ML estimates (not calculations):

According to ML-r²SCAN+rVV10, 1L-PtTe2 in contact with AuAl2(111) has a work of adhesion W_adh for rigid separation of 0.92 J/m2. At the ML-r²SCAN+rVV10 level, 1L-SnS in contact with TiS2 shows a work of adhesion W_adh for rigid separation of 0.40 J/m2. According to ML-r²SCAN+rVV10, monolayer HfSe2 on Ir(111) has a work of adhesion W_adh for rigid separation of 1.15 J/m2. At the ML-r²SCAN+rVV10 level, 1L-h-BN in contact with Pd(111) shows a work of adhesion W_adh for rigid separation of 0.54 J/m2. At the ML-r²SCAN+rVV10 level, 1L-Bi2Se3 in contact with Tl(0001) shows a work of adhesion W_adh for rigid separation of 0.52 J/m2. At the ML-r²SCAN+rVV10 level, monolayer MoS2 on PdTe2 shows a work of adhesion W_adh for rigid separation of 0.28 J/m2. At the ML-r²SCAN+rVV10 level, 1L-MoSi2N4 in contact with TaS2 shows a work of adhesion W_adh for rigid separation of 0.32 J/m2. At the ML-r²SCAN+rVV10 level, 1L-WSSe (Se side down) in contact with Cu3Au(111) shows a work of adhesion W_adh for rigid separation of 0.65 J/m2.